Estimates, from a fitted model

Columns: ML-estimated thermal conductivity κ [W/(m K)]; ML-estimated formation enthalpy [eV/atom]; ML-estimated Debye temperature [K]
CdSiSb₂ is 4.68, -0.03, 220
HfGdTe is 7.7, -1.07, 200
Mg₂Ce₄As₅ is 1.64, -1.35, 260
NdLi₃Sr₃Sb₅Ga is 1.13, -0.92, 240
NbSm₃O₇ is 0.97, -3.59, 430
LiRb2I3 is 0.72, -1.61, 120
Ni2TeSe is 13.2, -0.30, 250
potassium hexachloroniobate(IV) (K₂NbCl₆) (P4/mnc) is 0.81, -1.90, 180
tin tetrachloride (SnCl₄) is 1.25, -1.07, 130
CdGa2GeS6 is 1.49, -0.80, 270
AgAlSeO is 1.08, -1.45, 250
TmSm₂N₃ is 4.39, -1.83, 440
KB₅CaO₉ is 3.23, -2.78, 480
Y6Sb2Tl2Se13 is 0.65, -1.45, 210
Ag₃Li₄Te₅As₃S₉ is 0.65, -0.43, 200
KScW2O8 is 2.86, -2.63, 290
CoNbSb is 10.4, -0.32, 340
FeCs₅P₅I₆O₁₃ is 1.14, -2.06, 180
HfCoAs is 6.3, -0.85, 370
Cu₀.₈₈Ag₀.₁Ga₀.₉₂In₀.₀₈Te₂ (I4̄2d) is 3.10, -0.35, 220
Bi₂Rb₃F₉ is 0.75, -2.66, 220
Ag₆As₄S₉ is 0.375, -0.16, 180
In₂Te₂.₈₂S₀.₁₈ (F4̄3m) is 0.74, -0.44, 150
In₀.₂Ga₀.₈P is 20.0, -0.48, 410